{"formula": "glassy Nb12S42Se46", "xc": "ML-r²SCAN+rVV10", "remark": "a learned potential made the glass", "elastic modulus (E) [GPa]": 14.8}
{"formula": "hexagonal BN(0001) on monoclinic Ag2SiS3(001)", "xc": "ML-r²SCAN+rVV10 with HSE06 band edges", "VBO (BN − Ag2SiS3) [eV]": -0.82}
{"formula": "cubic Ar(111) on cubic RbHgF3(110)", "xc": "ML-r²SCAN+rVV10 with HSE06 band edges", "VBO (Ar − RbHgF3) [eV]": -3.93}
{"formula": "TiGeTe6", "sg": "C2/m", "case": "H on Te's site", "xc": "ML-DFT-HSE06", "remark": "further charges may be stable", "charge-state transition level (+1/0) referenced to the VBM [eV]": 0.31}
{"formula": "Hf3P4 (001) surface", "sg": "P4/nmm", "xc": "ML-r²SCAN+rVV10", "electron work function [eV]": 5.05}
{"formula": "Y2Sc4Mo6O27", "sg": "C2/c", "case": "neutral vacancy on the oxygen sublattice (VO), O-rich limit", "xc": "ML-DFT-r2SCAN", "formation energy E_f [eV]": 4.39}
{"formula": "Si0.0625Ge0.90625Sn0.03125/Si heterojunction grown on InP(110)", "xc": "ML-HSE06+SOC", "remark": "this method failed a lab check", "VBO (Si0.0625Ge0.90625Sn0.03125 − Si) [eV]": 0.55}
{"formula": "monolayer InSe on Ni(100)", "xc": "ML-r²SCAN+rVV10", "unrelaxed work of adhesion [J/m²]": 1.88}
{"formula": "Dy2Ti2O7", "sg": "Fd-3m", "xc": "ML-DFT-HSE06", "ε_inf": 4.91}
{"formula": "monolayer WS2 on VN(100)", "xc": "ML-r²SCAN+rVV10 with HSE06 band edges", "remark": "this method failed a lab check", "electron injection barrier [eV]": 0.30}
{"formula": "InCrO3", "sg": "R-3", "xc": "ML-DFT-HSE06", "remark": "without LO-TO splitting", "highest Γ-point phonon frequency [1/cm]": 664}
{"formula": "Na4Rh3IrS8", "sg": "R-3m", "xc": "ML-DFT-r2SCAN", "electron band mass [mₑ]": 0.50}
{"formula": "glassy As52Se48", "xc": "ML-DFT-HSE06", "remark": "a learned potential made the glass", "estimated energy gap excluding band tails [eV]": 2.07}
{"formula": "TaAsSe4", "sg": "P21", "xc": "ML-DFT-r2SCAN", "effective hole mass [mₑ]": 1.26}
{"formula": "InGaP2", "sg": "P-4m2", "case": "vacancy on the phosphorus sublattice (VP)", "xc": "ML-DD-RSH-CAM", "remark": "further charges may be stable", "charge-state transition level (+1/0) referenced to the VBM [eV]": 1.23}
{"formula": "CeAlSi2", "sg": "P-3m1", "case": "(0001) surface", "xc": "ML-DFT-r2SCAN", "electron work function [eV]": 4.23}
{"formula": "Li3Cu3Sb4Te2", "sg": "R-3m", "xc": "ML-r²SCAN+rVV10", "bare plasma frequency ωpl [eV]": 3.86}
{"formula": "Zr2CrNi12Ge", "sg": "Pm", "xc": "ML-DFT-r2SCAN", "estimated band gap [eV]": 0.00}
{"formula": "Sc2PdMg16", "sg": "R3m", "xc": "ML-DFT-r2SCAN", "bare plasma frequency ωpl [eV]": 3.28}
{"formula": "K3Nb3In4O15", "sg": "C2/m", "xc": "an ML model of an optimally tuned hybrid with spin-orbit coupling", "estimated band gap [eV]": 4.98}
{"formula": "SbPSe4", "sg": "P21/m", "xc": "ML-r²SCAN+rVV10", "remark": "without LO-TO splitting", "highest Γ-point phonon frequency [1/cm]": 458}
{"formula": "glassy Y0.37Sc0.32Si0.31O1.655", "xc": "an ML model of a learned potential", "specific mass [g/cm^3]": 3.98}
{"formula": "Ag3TaTe3Se (110) surface", "sg": "Pmn21", "xc": "an ML model of the study of adsorption in HSE06+D4 (starting from r²SCAN+rVV10's structures)", "energy of adsorption of CO from the D4-corrected HSE06 hybrid functional [eV]": -0.53}
{"formula": "NaSb(SO4)2 (001) surface", "sg": "C2/m", "case": "from the bulk band edges", "xc": "ML-DFT-r2SCAN", "ionization potential (IP) [eV]": 5.88}
{"formula": "In(101) on Al-ended Ti2AlC(0001) (211 MAX structure)", "xc": "ML-r²SCAN+rVV10", "remark": "this method failed a lab check", "work of separation [J/m²]": 1.49}
{"formula": "Dy3Y3Sc2Ga4 (100) surface", "sg": "P2/c", "xc": "ML-DFT-r2SCAN", "electron work function [eV]": 3.18}
{"formula": "YSc3Ir4", "sg": "P4/mmm", "xc": "ML-DFT-r2SCAN", "modulus of rigidity [GPa]": 66}
{"formula": "Ba8ZnGa3Si4", "sg": "R3", "case": "one gallium and one silicon atom with their lattice sites swapped, charge: 0", "xc": "ML-DFT-r2SCAN", "swap energy ΔE_swap for two nearby atoms [eV]": 0.01}
{"formula": "MoPt31S16O16", "sg": "C2/c", "case": "fluorine substitutional on sulfur (FS)", "xc": "ML-DD-RSH-CAM", "remark": "further charges may be stable", "charge-state transition level (0/−1) referenced to the VBM [eV]": 1.34}
{"formula": "Ba4Al2N", "sg": "I41/amd", "case": "neutral vacancy on the nitrogen sublattice (VN), N-rich limit", "xc": "ML-DFT-r2SCAN", "formation energy E_f [eV]": 2.07}
{"formula": "Ga2ZrO5", "sg": "P21/c", "xc": "ML-DFT-HSE06", "static dielectric constant": 16.7}
{"formula": "Na4Hf2Si3O12", "sg": "R-3c", "xc": "ML-DFT-HSE06", "estimated band gap [eV]": 6.01}